{"formula": "Li3Sc(BO3)2", "sg": "P21/c, no. 14", "xc": "ML-r2SCAN meta-GGA", "valence-band hole effective mass [m_e]": 3}